At the ML model of a learned potential level, amorphous Ge29Sb17Se54 shows a dens. of 4.80 g cm⁻³.

At the ML-r2SCAN with HSE06 band edges level, a film of PdCu3 on H-terminated diamond(001) (remark: this method failed a lab check) shows an E_c − E_F at the interface of 4.89 eV.

According to ML-r2SCAN and r2SCAN+rVV10, TlSbSe2 (P-1) has a static dielectric constant ε_0 of 52.4.

According to ML-r2SCAN, a (101) slab of tetragonal Ga4 Si1 (I4_1/a, No. 88) has an E_ad of H using r²SCAN of 0.12 eV.